All values below are estimates from a machine-learned model of what the named method would give, not calculations or measurements. Some random noise has been added.

Going by ML-predicted r2SCAN, the interface segregation energy (referenced to the dopant inside the semiconductor, negative if the best interface site attracts it) for HfSi2 on Ge(110) with the Sb_Ge substitutional defect at the interface (remark: an idealized interface) should be -1.0 eV.
The ML-predicted r2SCAN+rVV10 data give the impurity-modified work of separation for the Cu(111)/Ti-ended aluminium diboride-type TiB2(0001) junction incorporating N at a coverage of 0.62 ML (remark: this method has passed no lab check, and failed one on pairs that react) as about 2.7 J/m2.
Note that the ML-predicted r2SCAN interfacial segregation energy (energy at the preferred interface site, taking the semiconductor interior as zero) for one Bi atom in place of a host Si atom at the Si(110) face beneath a layer of VN (rock salt) (remark: an idealized interface) is -0.8 eV.
Result for the Ba/SiGe(110) interface with the Al-on-Si substitution (remark: an idealized interface), ML-predicted r2SCAN level, segregation energy (best interface site versus semiconductor bulk, negative values favour pile-up): -0.64 eV.
Property: trap binding energy (last interstitial only, all species neutral, positive if trapped); system: a vacancy decorated with four B on adjacent substitutional sites in Si (Fd-3m) after capturing Pt at an interstitial site; ML-predicted HSE06 value: 3.6 eV.
Result for one In atom in place of a host Ge atom adjacent to one W atom in an interstitial position in SiGe (F-43m), ML-predicted HSE06 level, pair binding strength (energy by which the neutral pair lies below its separate neutral constituents): 1.1 eV.
For the binding energy (cost of moving the two defects far apart, all species neutral) for the Ni-on-Ca substitution paired with the Bi-on-Ca substitution at nearest-neighbour distance in fluorite CaF2, the ML-predicted HSE06 value is 1.10 eV.
We consider the Hf adatom as a nearest neighbour of a single Fe adatom in monolayer MoTe2 (remark: all defects neutral), for which the ML-predicted HSE06 pair binding energy is about 0.33 eV.
Note that the ML-predicted HSE06 sequential binding energy (energy with which the preformed neutral cluster holds one further neutral interstitial) for an interstitial Mn atom bound to a vacancy decorated with three Mg on adjacent substitutional sites in silicon is 2.4 eV.
For a system consisting of Ge (Fd-3m) containing Se occupying one Ge site and one vanadium atom in place of a host Ge atom as nearest neighbours, the ML-predicted HSE06 pair stabilization energy (energy saved by combining two neutral defects into a neutral complex) is about 1.7 eV.
